Estimated by a model fitted to DFT

{"compound": "orthorhombic HfGe2(010) on top of tetragonal Zr5Te4(110)", "method": "ML-estimated r2SCAN+rVV10", "work of separation [J/m²]": 1.64}
{"compound": "cubic HfRu(100) on top of cubic Ti3AlN(110)", "method": "ML-estimated r2SCAN+rVV10", "work of separation [J/m²]": 5.3}
{"compound": "P-3m1 Ti2O(01-11) on Cmcm ZrSi2(010)", "method": "ML-estimated r2SCAN+rVV10", "work of separation [J/m²]": 3.69}
{"compound": "Ca(001) on IrO2(110) (rutile structure)", "method": "ML-estimated r2SCAN+rVV10", "remark": "this method has passed no lab check, and failed one on pairs that react", "work of separation [J/m²]": 3.9}